Machine-learning estimates (not calculations):

ML-r2SCAN+rVV10 run on BaCa2Se3 (10-10) in P-3m1 finished: energy of filled surface states above the top of the valence band = 0.279 eV
ML-DFT (r2SCAN) run on P7Y (001) in P21/c finished: energy of filled surface states above the top of the valence band = 0.441 eV
ML-r2SCAN+U run on CaMnO6Si2 (11-1) in C2/c finished: energy of filled surface states above the top of the valence band = 0.220 eV
ML-DFT (r2SCAN) run on CaHgO4Si (001) in P21/m finished: energy of filled surface states above the top of the valence band = 0.231 eV
ML-DFT (r2SCAN) run on GdHfKO4 (010) in Pbcm finished: energy of filled surface states above the top of the valence band = 0.198 eV
ML-DFT (r2SCAN) run on lanarkite (O5Pb2S), (130) facet finished: energy of filled surface states above the top of the valence band = 0.160 eV
ML-DFT (r2SCAN) run on Li3O4V (210) in Pnma finished: energy of filled surface states above the top of the valence band = 0.323 eV
ML-DFT (r2SCAN) run on BFr3S3 (001) in C2/c finished: energy of filled surface states above the top of the valence band = 0.164 eV
ML-DFT (r2SCAN) run on Nb9O25V (100) in I-4 finished: energy of filled surface states above the top of the valence band = 0.234 eV
ML-DFT (r2SCAN) run on RhSSb (010) in Pca21 finished: energy of filled surface states above the top of the valence band = 0.230 eV
ML-DFT (r2SCAN) run on BH6In2N (02-21) in R-3 finished: energy of filled surface states above the top of the valence band = 0.335 eV
ML-DFT (r2SCAN) run on CuGaSe2 (310) in I-42d finished: energy of filled surface states above the top of the valence band = 0.193 eV
ML-DFT (r2SCAN) run on MnSe5Zn4 (01-11) in P3m1 finished: energy of filled surface states above the top of the valence band = 0.263 eV
ML-r2SCAN+U run on F24Mn4Pb3SrZn4 (010) in Amm2 finished: energy of filled surface states above the top of the valence band = 0.237 eV
ML-DFT (r2SCAN) run on Nb3O8Rb (001) in P21/c finished: energy of filled surface states above the top of the valence band = 0.219 eV
ML-DFT (r2SCAN) run on zircon-type AsO4Yb (100) finished: energy of filled surface states above the top of the valence band = 0.223 eV
ML-DFT (r2SCAN) run on Ga2GeO5 (110) in Cmc21 finished: energy of filled surface states above the top of the valence band = 0.298 eV
ML-DFT (r2SCAN) run on Bi2Mo4O15 (010) in P21/c finished: energy of filled surface states above the top of the valence band = 0.147 eV
ML-DFT (r2SCAN) run on Ga2O14P4Sr (001) in P-1 finished: energy of filled surface states above the top of the valence band = 0.443 eV
ML-DFT (r2SCAN) run on O6PaSbZn (0001) in P-31c finished: energy of filled surface states above the top of the valence band = 0.228 eV
ML-DFT (r2SCAN) run on AsN3Zn2 (110) in Cmc21 finished: energy of filled surface states above the top of the valence band = 0.175 eV
ML-DFT (r2SCAN) run on Ag2CrO8S (101) in I-4 finished: energy of filled surface states above the top of the valence band = 0.174 eV
ML-r2SCAN+rVV10 run on Ag4P4S12Si (001) in C2/c finished: energy of filled surface states above the top of the valence band = 0.199 eV
ML-DFT (r2SCAN) run on Lu2O6S (001) in P2/c finished: energy of filled surface states above the top of the valence band = 0.471 eV
ML-r2SCAN+rVV10 run on Ge2Na4Se5 (100) in P-1 finished: energy of filled surface states above the top of the valence band = 0.165 eV
ML-r2SCAN+U run on AlGa2O6V (001) in C2/c finished: energy of filled surface states above the top of the valence band = 0.65 eV
ML-DFT (r2SCAN) run on HfO2 (11-20) in R3c finished: energy of filled surface states above the top of the valence band = 0.364 eV
ML-DFT (r2SCAN) run on F2KLi (110) in C2/c finished: energy of filled surface states above the top of the valence band = 0.534 eV
ML-DFT (r2SCAN) run on CaSnSi2O6 in C2/c, (010) surface finished: energy of filled surface states above the top of the valence band = 0.226 eV
ML-DFT (r2SCAN) run on Mg2O8Si3 (111) in C2/m finished: energy of filled surface states above the top of the valence band = 0.450 eV
ML-DFT (r2SCAN) run on CaTiGeO5 in C2/c, (110) surface finished: energy of filled surface states above the top of the valence band = 0.75 eV
ML-DFT (r2SCAN) run on NASICON-type AgO12P3Zr2 (11-20) finished: energy of filled surface states above the top of the valence band = 0.83 eV